Output of a DFT surrogate for possibly hypothetical materials (not calculations)

| Compound | Functional | Remark | Interface separation energy [J/m^2] |
|---|---|---|---|
| MnPd(110) (P4/mmm)/AlGaN2(100) (Pmc21) [wurtzite (11-20)] | ML-r2SCAN+rVV10 | this method failed a lab check | 2.06 |